Predictions of a model fitted to DFT for materials that may not exist (not first-principles results):

We ran ML-r²SCAN on Ba2TiNb2WO12 (No. 59) (remark: without LO-TO splitting) and found that its ω_max(Γ) is 920 cm-1.

When TlNa11Al4F24 (R3) is calculated with ML-r²SCAN (remark: without LO-TO splitting), the ω_max(Γ) is 631 cm-1.

We ran ML-r2SCAN+rVV10 on Mg2Sn2SbP3 (No. 5) (remark: without LO-TO splitting) and found that its ω_max(Γ) is 354 cm-1.

We ran ML-r²SCAN on Na5Ho4Np4O16F (I-4) (remark: without LO-TO splitting) and found that its ω_max(Γ) is 639 cm-1.

When KSb(SO4)2 (No. 14) is calculated with ML-r2SCANh (remark: without LO-TO splitting), the ω_max(Γ) is 1315 cm-1.

When Ca2MnWO6 (No. 88) is calculated with ML-r2SCAN+U (remark: without LO-TO splitting), the ω_max(Γ) is 824 cm-1.

We ran ML-r2SCAN+rVV10 on SbGeSiP (No. 9) (remark: without LO-TO splitting) and found that its ω_max(Γ) is 478 cm-1.

When NdY2BiO6 (No. 47) is calculated with ML-HSE06 (remark: without LO-TO splitting), the ω_max(Γ) is 609 cm-1.

When TiZnNiSi (No. 216) is calculated with ML-r²SCAN (remark: without LO-TO splitting), the ω_max(Γ) is 306 cm-1.

When ScMnP (Pnma) is calculated with ML-r²SCAN (remark: without LO-TO splitting), the ω_max(Γ) is 360 cm-1.

When CsGaAs4 (No. 62) is calculated with ML-r²SCAN (remark: without LO-TO splitting), the ω_max(Γ) is 279 cm-1.

We ran ML-r²SCAN on Fe2La2O3H3F5 (No. 15) (remark: without LO-TO splitting) and found that its ω_max(Γ) is 3207 cm-1.